rhombohedral BaCo2(AsO4)2 (R-3), neutral Co vacancy (V_Co), Co-rich
functional: ML-r²SCAN+U
formation enthalpy: 4.27 eV

Bi3GaTe6 (Cm), neutral Te vacancy, Te-rich
functional: ML-r²SCAN+rVV10
formation enthalpy: 1.34 eV

orthorhombic Y3ZrAs4 (Cmmm), neutral Zr vacancy (V_Zr), Zr-rich
functional: ML-r²SCAN
formation enthalpy: 4.10 eV

monoclinic Pa2N3F (C2/m), neutral N vacancy (V_N), N-rich
functional: ML-r²SCAN
formation enthalpy: 3.29 eV

orthorhombic SrSn (Cmcm), neutral Sn vacancy (V_Sn), Sn-rich
functional: ML-r²SCAN
formation enthalpy: 1.90 eV

tetragonal La8RhAc31N40 (P4/m), neutral N vacancy (V_N), N-rich
functional: ML-r²SCAN
formation enthalpy: 0.65 eV

rhombohedral Zn3RuSe8 (R-3), neutral Se vacancy (V_Se), Se-rich
functional: ML-r²SCAN
formation enthalpy: 1.06 eV

orthorhombic NaAuAl (Imm2), neutral Na vacancy (V_Na), Na-rich
functional: ML-r²SCAN
formation enthalpy: 1.13 eV